Surrogate-model predictions

Compound & Symmetry & System & Method & Remark & Result \\
\hline
monoclinic HfO$_{2}$ & P2$_{1}$/c & substitutional N on the O site next to substitutional Cd on the Hf site & ML-hybrid DFT (HSE06) & shallow levels aren't counted & (5+/4+) CTL above the VBM 0.22 eV \\
monoclinic ordered Hf$_{0.5}$Zr$_{0.5}$O$_{2}$ & Pc & substitutional P on the O site next to substitutional Be on the Zr site, long-range-ordered alloy & ML-estimated hybrid DFT (HSE06) & shallow levels aren't counted & (3+/+) CTL above the VBM 2.74 eV \\